These calculated values have been blurred a little, so none is exact

HfZrO4 [Pc], Ga on Hf's site next to Y on Hf's site, an ordered alloy
functional: approximate HSE06
remark: the host may rearrange around Ga_Hf–Y_Hf(+2); the host may rearrange around Ga_Hf–Y_Hf(+1)
(+2/+1) thermodynamic transition level above the valence band edge: 0.33 eV